These calculated values have been blurred a little, so none is exact.

The association energy for n-type limit, E_F = E_c (isolated defects minus complex) for a nearest-neighbor H_i–C_Ge pair in germanium, according to approximate HSE06, is about 1.68 eV.
With the approximate PBE0 functional, the association energy for Ti_Hf^0 + Y_Hf^0 -> (Ti_Hf-Y_Hf)^0 (isolated defects minus complex) for a nearest-neighbor Y_Hf–Ti_Hf pair in monoclinic hafnium(IV) oxide works out to about 0.59 eV.
Approximate r2SCAN association energy for Ge_Zr^0 + N_O^1+ -> (Ge_Zr-N_O)^1+ (isolated defects minus complex) for a nearest-neighbor N_O–Ge_Zr pair in m-zirconium(IV) oxide: about 1.3 eV.
Going by approximate HSE06, the association energy for E_F = E_v + E_g/2 (isolated defects minus complex) for a nearest-neighbor Re_W–N_S pair in 2H-tungsten(IV) sulfide (P6_3/mmc) (remark: the donor level of Re_W is probably too deep) should be 0.74 eV.
The short answer is that the approximate HSE06 association energy for Fermi level at the host's own trapped electron's level (isolated defects minus complex) for La on Zr's site next to interstitial H in ZrSiO4 (I41/amd) is about 0.1 eV.
For the association energy for E_F = E_v + E_g/2 (isolated defects minus complex) of a nearest-neighbor Hf_Si–Al_Si pair in beta-trisilicon tetranitride, approximate HSE06 yields -0.08 eV.
The approximate r2SCAN value of the association energy for B_Al^1+ + Ca_Al^0 -> (B_Al-Ca_Al)^1+ (isolated defects minus complex) for a nearest-neighbor Ca_Al–B_Al pair in aluminium nitride is about 1.13 eV.
The table lists the approximate r2SCAN association energy for C_N^1- + Ga_Al^0 -> (C_N-Ga_Al)^1- (isolated defects minus complex) for a nearest-neighbor Ga_Al–C_N pair in aluminium nitride as about 0.7 eV.
Question: For a nearest-neighbor Cl_C–Al_Si pair in 4H-carborundum (P6_3mc), what is the association energy for Al_Si^1- + Cl_C^0 -> (Al_Si-Cl_C)^1- (isolated defects minus complex) in approximate r2SCAN? Answer: 1.16 eV.
If you need the association energy for E_F = E_v + E_g/2 (isolated defects minus complex) for a nearest-neighbor V_Si–V_Si pair in elemental silicon, approximate HSE06 gives 2.1 eV.
